Task: estimate the ML-r2SCAN+U+rVV10 shifted to the HSE06 gap result for monoclinic C₄H₆Sr₂O₆ in P2₁/c.
Answer: double refraction at long wavelengths 0.059

Task: estimate the ML-r2SCAN shifted to the HSE06 gap + spin-orbit coupling result for GdHTe in P-6m2.
Answer: double refraction at long wavelengths 0.074

Task: estimate the ML-r2SCAN+U shifted to the HSE06 gap result for monoclinic ZnRhO₇Se₂ in P2₁/c.
Answer: double refraction at long wavelengths 0.263

Task: estimate the ML-r2SCAN+rVV10 shifted to the HSE06 gap result for hexagonal SrSHBr in P6₃mc.
Answer: double refraction at long wavelengths 0.0168

Q: What does ML-r2SCAN shifted to the HSE06 gap give for monoclinic V₂LiRbO₆ in C2/c?
A: The double refraction at long wavelengths is 0.113.

Q: What does ML-r2SCAN shifted to the HSE06 gap give for K2CdW2O8 in P-1?
A: The double refraction at long wavelengths is 0.043.

Task: estimate the ML-r2SCAN+rVV10 shifted to the HSE06 gap result for tetragonal Cd₅K₂Te₄S₆ in I4/mmm.
Answer: double refraction at long wavelengths 0.36

Q: What does ML-r2SCAN+rVV10 shifted to the HSE06 gap give for monoclinic Bi₆Sc₂Te₉Se₃ in C2/c?
A: The double refraction at long wavelengths is 0.48.

Task: estimate the ML-r2SCAN+U shifted to the HSE06 gap result for trigonal MoAgNaCl₆ in P3̄1c.
Answer: double refraction at long wavelengths 0.077

Q: What does ML-r2SCAN+U+rVV10 shifted to the HSE06 gap give for tetragonal GaRb₄SbBr₁₂ in P4/mmm?
A: The double refraction at long wavelengths is 0.042.

Q: What does ML-r2SCAN+U shifted to the HSE06 gap give for tetragonal WPtTe₃ in I4̄?
A: The double refraction at long wavelengths is 0.36.

Q: What does ML-r2SCAN+rVV10 shifted to the HSE06 gap give for monoclinic C₁₂H₂₀F₂GeNb₂O₂ in C2/c?
A: The double refraction at long wavelengths is 0.119.

Task: estimate the ML-r2SCAN shifted to the HSE06 gap result for hexagonal NaLa₃GeSe₇ in P6₃.
Answer: double refraction at long wavelengths 0.0166

Q: What does ML-r2SCAN+rVV10 shifted to the HSE06 gap give for BaPoSe3 in Pna21?
A: The double refraction at long wavelengths is 0.188.

Task: estimate the ML-r2SCAN+rVV10 shifted to the HSE06 gap result for monoclinic Mg₂Na₂Po₂O in C2/m.
Answer: double refraction at long wavelengths 0.185

Task: estimate the ML-r2SCAN shifted to the HSE06 gap result for orthorhombic AlLi₂SiF₈ in Cmmm.
Answer: double refraction at long wavelengths 0.033